Predictions of a model fitted to DFT (not calculations)

[ML-r²SCAN] Mg4Pd4O11 (space group Pm): K = 145 GPa
[ML-r2SCAN+rVV10] CHNaN₂ (space group No. 19): K = 29 GPa